ML estimates for known or invented materials (not calculations):

| crystal | symmetry | method | result |
|---|---|---|---|
| orthorhombic MoPo2O7 | Pmn2_1 | ML-r2SCAN+rVV10 | hole effective mass mh* 2.72 m_e |
| tetragonal RaCl3 | I4_1/amd | ML-r2SCAN+rVV10 | hole effective mass mh* 3.7 m_e |
| monoclinic SrTiMoN4 | P2_1/m | ML-DFT (r2SCAN) | hole effective mass mh* 1.59 m_e |
| monoclinic Sr3NaPu2O9 | P2_1/c | ML-DFT (r2SCAN) | hole effective mass mh* 13.5 m_e |
| monoclinic K2SeO3 | P2_1/c | ML-r2SCAN+rVV10 | hole effective mass mh* 7.1 m_e |
| tetragonal ordered Mg0.5Zn0.25Cd0.25S | I-42m | ML-r2SCAN, averaged at 300 K, over all directions | average hole effective mass 1.25 m_e |
| C10H18AgN3O6 | P-1 | ML-r2SCAN+rVV10 | hole effective mass mh* 9.5 m_e |
| Ca2B5O9F·H2O | Cc | ML-DFT (r2SCAN) | hole effective mass mh* 11.1 m_e |
| Tl2H6SO3 | P-3m1 | ML-r2SCAN+rVV10 | hole effective mass mh* 1.36 m_e |
| NaCoF3 | Pnma | ML-r2SCAN+U | hole effective mass mh* 15.0 m_e |
| trigonal BaRuPoO6 | P312 | ML-DFT (r2SCAN) | hole effective mass mh* 3.4 m_e |
| hexagonal Na3In3Bi2P4 | P-6 | ML-r2SCAN+rVV10 | hole effective mass mh* 0.46 m_e |